Machine-learning estimates for known or invented materials (not simulated directly).

ML-r2SCAN+rVV10 run on Rb6AgCl5 (I4) finished: cohesive energy = 3.0 eV per atom
ML-r2SCAN+rVV10 run on C14H15N3OS2 (P-1) finished: cohesive energy = 4.8 eV per atom
ML-r2SCAN run on Cu2InAlOS3 (Cm) finished: cohesive energy = 4.2 eV per atom
ML-r2SCAN run on HTaO2 (R3m) finished: cohesive energy = 6.3 eV per atom
ML-r2SCAN run on SrIr3Al2 (P6/mmm) finished: cohesive energy = 5.8 eV per atom
ML-r2SCAN run on Ra2TaTl2VO7 (P21) finished: cohesive energy = 5.6 eV per atom
ML-r2SCAN run on La6MgZr3 (P21/m) finished: cohesive energy = 4.2 eV per atom
ML-r2SCAN+rVV10 run on SiCr7S4C27F (P1) finished: cohesive energy = 6.5 eV per atom